Surrogate-model predictions

ML-r2SCAN+rVV10 run on hexagonal ScB2 (10-11) with a monoclinic Pt3Si (110) overlayer finished: work per unit area to separate the interface into two free surfaces = 3.6 J m-2
ML-r2SCAN+rVV10 run on orthorhombic Au2O3 (100) with a monoclinic Gd3BiO3 (001) overlayer finished: work per unit area to separate the interface into two free surfaces = 4.5 J m-2
ML-r2SCAN+rVV10 run on tetragonal CuMnAs (001) with a cubic ThN (111) overlayer finished: work per unit area to separate the interface into two free surfaces = 3.1 J m-2
ML-r2SCAN+rVV10 run on P63/m Si3N4(0001) on P-3m1 Er2O2Se(0001) finished: work per unit area to separate the interface into two free surfaces = 3.3 J m-2
ML-r2SCAN+rVV10 run on defect chalcopyrite ZnIn2Te4 (001) with a high-temperature BaSiO3 (001) overlayer finished: work per unit area to separate the interface into two free surfaces = 0.6 J m-2
ML-r2SCAN+rVV10 run on tetragonal SnO (001) with a rhombohedral Bi4Se3 (0001) overlayer (remark: this method failed a lab check: work of separation) finished: work per unit area to separate the interface into two free surfaces = 0.3 J m-2
ML-r2SCAN+rVV10 run on Pm-3m MgPd(110) on Fd-3m MgAl2O4(110) (remark: this method failed a lab check: work of separation) finished: work per unit area to separate the interface into two free surfaces = 1.4 J m-2
ML-r2SCAN+rVV10 run on hexagonal Ti (0001) with a monoclinic NbSb2 (20-1) overlayer finished: work per unit area to separate the interface into two free surfaces = 3 J m-2
ML-r2SCAN+rVV10 run on orthorhombic CsPbBr3 (010) with a tetragonal Zr3Te (110) overlayer (remark: this method failed a lab check: work of separation) finished: work per unit area to separate the interface into two free surfaces = 2 J m-2
ML-r2SCAN+rVV10 run on CsCl-type YAg (111) with a hexagonal close-packed Lu (10-10) overlayer finished: work per unit area to separate the interface into two free surfaces = 2.3 J m-2
ML-r2SCAN+rVV10 run on rhombohedral Bi2Te3 (0001) with a monoclinic Pd7Se2 (001) overlayer (remark: this method failed a lab check: work of separation) finished: work per unit area to separate the interface into two free surfaces = 1 J m-2
ML-r2SCAN+rVV10 run on hexagonal MoSe2 (0001) with an orthorhombic Pd2B (101) overlayer (remark: this method failed a lab check: work of separation) finished: work per unit area to separate the interface into two free surfaces = 0.8 J m-2